Surrogate-model predictions

Compound, Method, Separation work [J/m2]
TiO(20-1) [C2/m]/LiTl(100) [Pm-3m], ML-predicted r2SCAN+rVV10, 1.27
ZnSe(110) [F-43m]/AlGaAs2(112) [P-4m2] [zincblende (110)], ML-predicted r2SCAN+rVV10, 1.44
LiPb(11-20) [R-3m]/Ni2Si(001) [Pnma], ML-predicted r2SCAN+rVV10, 2.17
Pm-3n Mo3Ga(110) on Cmcm NiB(110), ML-predicted r2SCAN+rVV10, 5.77
Ta3S2(010) [Aem2]/LaTe(100) [Fm-3m], ML-predicted r2SCAN+rVV10, 1.22
LaPb3(110) [Pm-3m]/Ti9Se2(100) [Pbam], ML-predicted r2SCAN+rVV10, 2.49
Au(100) [Fm-3m]/PdCu3(100) [Pm-3m], ML-predicted r2SCAN+rVV10, 3.19
LaSn3(110) [Pm-3m]/Ti2Se(100) [Pnnm], ML-predicted r2SCAN+rVV10, 2.45